Surrogate-model predictions

* sodium(110) [Im$\bar{3}$m] deposited on iridium(100) [Fm$\bar{3}$m]: surrogate r2SCAN+rVV10 work of separation 2 J/m²
* Ti$_3$B$_4$(001) [Immm] deposited on tungsten(110) [Im$\bar{3}$m]: surrogate r2SCAN+rVV10 work of separation 4.1 J/m²
* barium sulfate (100) (baryte structure) covered by osmium(0001): surrogate r2SCAN+rVV10 (remark: this method failed a lab check: a work of adhesion's change between two substrates) work of separation 0.6 J/m²
* tungsten monoboride (112) (α-MoB structure) covered by beryllium(0001): surrogate r2SCAN+rVV10 (remark: this method has passed no lab check, and failed one on pairs that react) work of separation 3.5 J/m²